Learned estimates of DFT results:

| Crystal | Symmetry | Theory | ε_2 at 0.5 eV excluding the intraband (Drude) term |
|---|---|---|---|
| Ba6ZnAg3Pt2 | P2_1/m, No. 11 | ML-r2SCAN | 50 |
| GdPdP | P6_3/mmc, No. 194 | ML-r2SCAN | 6 |
| TiMn2C2 | Fmm2, No. 42 | ML-r2SCAN | 40 |
| La6B2SiSe3 | C2/m, No. 12 | ML-r2SCAN | 13 |
| Ga4GeBi2Se | I-42m, No. 121 | ML-r²SCAN+rVV10 | 4.4 |
| Ca20Mg12Al4Zn3Cu | I4/mmm, No. 139 | ML-r2SCAN | 91 |
| TiV3Mo | Immm, No. 71 | ML-r2SCAN | 106 |
| Ca3In2Si4 | C2/m, No. 12 | ML-r2SCAN | 13 |
| HfZrNbSi | Pmma, No. 51 | ML-r2SCAN | 68 |
| MoIr2Zn | P4/mmm | ML-r2SCAN | 29 |
| Bi2Ir4ZnGa3 | P-4m2, No. 115 | ML-r2SCAN | 56 |
| HfTi3C3N | R3m, No. 160 | ML-r2SCAN | 22 |
| Yb2Mn3TlO8 | I4cm, No. 108 | ML-r²SCAN+U | 9 |
| Mg6PdTi | P4/mmm | ML-r2SCAN | 58 |
| BaPd3Al2 | P6/mmm, No. 191 | ML-r2SCAN | 41 |
| Ba6Sc2NF | Fm-3m, No. 225 | ML-r²SCAN+rVV10 | 41 |
| Ni2Pd2Au | I4/mmm | ML-r2SCAN | 90 |
| ZrPTe | Immm, No. 71 | ML-r2SCAN | 25 |
| BaAuSn2Be | Imm2, No. 44 | ML-r2SCAN | 39 |
| LaMgIrSi2 | I-4m2, No. 119 | ML-r2SCAN | 38 |
| Zr5ZnAu3 | P6_3/mcm, No. 193 | ML-r2SCAN | 77 |
| Nb3CrRu2 | P4/mmm, No. 123 | ML-r2SCAN | 67 |
| Tl4Ag3SeF4 | I4/mmm, No. 139 | ML-r2SCAN | 1.4 |
| NbNiSi3 | Cmmm, No. 65 | ML-r2SCAN | 38 |